* Bi₃Ga₂Sn₂ (space group C2/m, monoclinic): ML-hybrid DFT (HSE06) predicted bandgap 0.00 eV
* TiWO₅ (space group P2₁, monoclinic): ML-GW (G₀W₀@r2SCAN) predicted bandgap 3.53 eV
* Na₃Sr₂Sn₂Sb₄As (space group Pbcm, orthorhombic): ML-DD-RSH-CAM with spin-orbit coupling predicted bandgap 0.70 eV
* Hf₅Te₄ (space group I4/m, tetragonal): ML-hybrid DFT (HSE06) predicted bandgap 0.00 eV